compound & symmetry & method & strongest infrared line's intensity [km/mol] \\
\hline
Sr$_{2}$MnHfS$_{5}$ & No. 36 & ML-r2SCAN and HSE06 & 862 \\